Machine-learning estimates, not calculations

I4/mcm W2B(001) on Fm-3m LiCl(100) by ML-predicted r²SCAN+rVV10 (remark: this method failed a lab check: work of separation) => work of separation 0.51 J/m²
P3121 BaZnO2(10-10) on P-3m1 MgBe2N2(10-11) by ML-predicted r²SCAN+rVV10 => work of separation 1.21 J/m²
PtSn₂ (111) (Fm3̄m) with a Cs (111) (Im3̄m) overlayer by ML-predicted r²SCAN+rVV10 => work of separation 0.98 J/m²
Pnma PbCl2(100) on P-3m1 SrMg2Sb2(10-11) by ML-predicted r²SCAN+rVV10 => work of separation 0.51 J/m²
P-3m1 TiTe2(0001) on Pm-3m ScPt(110) by ML-predicted r²SCAN+rVV10 => work of separation 1.38 J/m²
GdScO₃ (001) (Pnma) with a Mg (101̄1) (P6₃/mmc) overlayer by ML-predicted r²SCAN+rVV10 (remark: this method failed a lab check: work of separation) => work of separation 1.13 J/m²
ScGe (010) (Cmcm) with a Pd₂₀Te₇ (011̄2) (R3̄) overlayer by ML-predicted r²SCAN+rVV10 => work of separation 2.52 J/m²
Pmmn RuB2(100) on P-3m1 TiTe2(0001) by ML-predicted r²SCAN+rVV10 => work of separation 1.01 J/m²
LaSe (100) (Fm3̄m) with a Ta₃B₂ (110) (P4/mbm) overlayer by ML-predicted r²SCAN+rVV10 => work of separation 2.46 J/m²
ScSe (100) (Fm3̄m) with a TiSb₂ (101) (I4/mcm) overlayer by ML-predicted r²SCAN+rVV10 => work of separation 1.04 J/m²
Gd₂BiO₂ (103) (I4/mmm) with a Ta (111) (Im3̄m) overlayer by ML-predicted r²SCAN+rVV10 => work of separation 2.8 J/m²
P4/mmm FePt(001) on Fd-3m LaRu2(111) by ML-predicted r²SCAN+rVV10 => work of separation 3.21 J/m²
LaPt₂ (111) (Fd3̄m) with a Pa (110) (I4/mmm) overlayer by ML-predicted r²SCAN+rVV10 => work of separation 3.41 J/m²
Ca₄P₂O (001) (I4/mmm) with a TiN (100) (Fm3̄m) overlayer by ML-predicted r²SCAN+rVV10 (remark: this method failed a lab check: work of separation) => work of separation 0.78 J/m²
TaNi₂ (112) (I4/mmm) with a Sr (0001) (P6₃/mmc) overlayer by ML-predicted r²SCAN+rVV10 => work of separation 2.33 J/m²
KN₃ (112) (I4/mcm) with a GeO₂ (101) (P4₂/mnm) overlayer by ML-predicted r²SCAN+rVV10 => work of separation 0.58 J/m²